Machine-learning estimates, not calculations

- cubic LiBr(100)/monoclinic Pb₂O₃(101̄) interface: ML-estimated r²SCAN+rVV10 work of separation 0.56 J/m²
- L12 Ni₃Si(100)/tetragonal Fe₂B(001) interface: ML-estimated r²SCAN+rVV10 work of separation 5.94 J/m²
- tetragonal Mn₂Au(103)/tetragonal Sn(110) interface: ML-estimated r²SCAN+rVV10 work of separation 1.87 J/m²
- P4/nmm BiOBr(001) on Pnma CaZrO3(001): ML-estimated r²SCAN+rVV10 work of separation 0.38 J/m²
- Ti(0001)/Li₂O(111) (antifluorite structure): ML-estimated r²SCAN+rVV10 (remark: this method failed a lab check: a work of adhesion's change between two substrates) work of separation 1.07 J/m²
- hexagonal Ta₂AlC(0001)/C15 LuIr₂(111) interface: ML-estimated r²SCAN+rVV10 work of separation 5.97 J/m²
- cubic MgPd(111)/cubic PbSe(111) interface: ML-estimated r²SCAN+rVV10 (remark: this method failed a lab check: work of separation) work of separation 1.42 J/m²
- WC-type ZrTe(101̄1)/B2 YAg(100) interface: ML-estimated r²SCAN+rVV10 work of separation 2.25 J/m²
- La(111)/NaCl(110) (rock salt structure): ML-estimated r²SCAN+rVV10 (remark: this method failed a lab check: a work of adhesion's change between two substrates) work of separation 0.71 J/m²
- hexagonal NbAu₂(112̄0)/cubic YH₂(111) interface: ML-estimated r²SCAN+rVV10 work of separation 2.49 J/m²
- tetragonal InGaP₂(100) [zincblende (110)]/cubic Ca₃SnO(110) interface: ML-estimated r²SCAN+rVV10 work of separation 1.13 J/m²
- Fm-3m ScB12(110) on Ia-3 In2O3(110): ML-estimated r²SCAN+rVV10 (remark: this method failed a lab check: work of separation) work of separation 3.17 J/m²
- L12 NbIr₃(110)/tetragonal CuInS₂(110) interface: ML-estimated r²SCAN+rVV10 (remark: this method failed a lab check: work of separation) work of separation 2.84 J/m²
- Fm-3m Au(100) on F-43m BeTe(100): ML-estimated r²SCAN+rVV10 (remark: this method failed a lab check: work of separation) work of separation 1.37 J/m²
- cubic TiN(100)/fcc Pd(110) interface: ML-estimated r²SCAN+rVV10 work of separation 2.61 J/m²
- La(111)/TaN-terminated TaN(101̄1) (tungsten carbide structure): ML-estimated r²SCAN+rVV10 (remark: this method has passed no lab check, and failed one on pairs that react) work of separation 3.2 J/m²
- cubic Fe₄N(100)/C15 NdPt₂(110) interface: ML-estimated r²SCAN+rVV10 work of separation 3.57 J/m²
- cubic Ir₃Ge₇(100)/tetragonal CoGa₃(001) interface: ML-estimated r²SCAN+rVV10 work of separation 2.62 J/m²
- C40 NbGe₂(101̄1)/hexagonal YCu₅(112̄1) interface: ML-estimated r²SCAN+rVV10 work of separation 2.92 J/m²
- Pnma HfSi(210) on Fm-3m VN(100): ML-estimated r²SCAN+rVV10 work of separation 2.04 J/m²
- Fm-3m Pb(100) on P63mc MoN(10-10): ML-estimated r²SCAN+rVV10 work of separation 1.29 J/m²
- rhombohedral Sb(0001)/hexagonal Ni₃N(101̄1) interface: ML-estimated r²SCAN+rVV10 work of separation 2.55 J/m²
- I4/mcm Ta2Si(112) on P63/mmc Cd(0001): ML-estimated r²SCAN+rVV10 work of separation 2.15 J/m²
- cubic LaCd(100)/cubic Co₂MnSi(110) interface: ML-estimated r²SCAN+rVV10 work of separation 3.01 J/m²